These calculated values have been blurred a little, so none is exact.

We consider the P_S–Se_S center in 2H-molybdenum disulfide (remark: P_S–Se_S(-1) has its parts in two layers), for which the approximate HSE06 hybrid DFT binding energy (positive if bound) for neutral defects is -0.52 eV.
Result for the Te-for-As or Te-for-P substitution at the heterointerface of In0.5Al0.5As on (001)-oriented InP (1.43×10¹⁴ cm⁻²), approximate r2SCAN meta-GGA level, bulk-to-interface segregation energy ΔE_seg (In0.5Al0.5As bulk reference): -0.1 eV.
The short answer is that the approximate r2SCAN+rVV10 with HSE06 band edges valence band offset (SnS relative to WSe2) for a tungsten diselenide/tin monosulfide van der Waals heterostructure (remark: this method failed a lab check: barrier for holes) is about 0.63 eV.
For the La_Al–V_O center in alpha-alumina (#167) (remark: a lower state of La_Al–v_O(+3) may be missing), we find the approximate HSE06 hybrid DFT (+3/+2) CTL below the CBM to be 8.45 eV.
Turning to the Sn-for-Al or Sn-for-Ga substitution at the heterointerface of AlN on (0001)-oriented GaN (2.85×10¹⁴ cm⁻²), the approximate r2SCAN meta-GGA bulk-to-interface segregation energy ΔE_seg (AlN bulk reference) amounts to about -0.29 eV.
In approximate HSE06 + spin-orbit coupling, the conduction band offset (In0.6875Al0.3125As relative to GaSb) associated with gallium antimonide/In0.6875Al0.3125As, pseudomorphic on InAs(001) is -0.77 eV.
According to approximate r2SCAN+rVV10 with HSE06 band edges, the conduction band offset (CaI2 relative to phosphorene) for a calcium iodide/phosphorene van der Waals heterostructure equals 1.08 eV.
For the band offset shift (GaAs − Ge) of the GaAs/Ge(110) heterojunction with C replacing an interfacial Ge atom (1.46×10¹⁴ cm⁻²), approximate r2SCAN meta-GGA yields about 0.05 eV.
Note on Si0.5Ge0.5 on (110) Si with In substitution for either Ge or Si at the interface (1.19×10¹⁴ cm⁻²) (remark: the alloy is an ordered stand-in): bulk-to-interface segregation energy ΔE_seg (Si0.5Ge0.5 bulk reference) with approximate r2SCAN meta-GGA is 0.1 eV.
Property: E_seg relative to the bulk; system: Sb substituting for Si in plane 4 (site 3, 4 Si neighbors) at the a-Ni0.50Si0.50/Si interface, sample 4; approximate r2SCAN (VASP, unrelaxed, k points: 4, spin orbit: False) value: -0.6 eV.
The approximate r2SCAN with HSE06 band edges data give the hole injection barrier for the ScNi2–silicon (110) interface (remark: this method failed its lab check) as 1.02 eV.
